Surrogate-model predictions

[ML-HSE06] ferroelectric orthorhombic HfO2, La substituting for Hf adjacent to Na at an interstitial site (remark: shallow levels aren't counted): energy of the 0/-2 transition above the valence band top = 5.64 eV